(131)-oriented Sb7AsSe8O4 surface (C2/c) by ML-r²SCAN+rVV10 => surface energy 0.30 J/m²
NaAg3S2 (C2/m) by ML-r²SCAN => bulk modulus 45.5 GPa
β-Al1.25In0.5Ga0.25O3/β-Ga2O3 heterojunction, strained to β-In0.25Ga1.75O3 (010) by an ML model of a dielectric-dependent hybrid + SOC (remark: this method failed a lab check) => electron barrier from the first layer into the second -0.47 eV
(21-34)-oriented Sc3TbO6 surface (R-3) by ML-r²SCAN (remark: 4f levels left out) => ionization energy 5.12 eV
BaRaSbF (P-42m), Va_F^{0} defect, at the F-rich extreme by ML-r²SCAN => formation energy 6.50 eV
MgRh2Sb (Fm-3m), (110) surface by ML-r²SCAN => surface energy 0.85 J/m²
CuZn(110) on top of B-type pentoxide-structured Nb2O5(100) by ML-r²SCAN+rVV10 (remark: this method failed a lab check) => work of separation 0.74 J/m²
amorphous Zn58Hf25Y17 oxide by ML-r²SCAN with HSE06's shift (remark: a learned potential made the glass; this method failed a lab check) => predicted Tauc gap 3.73 eV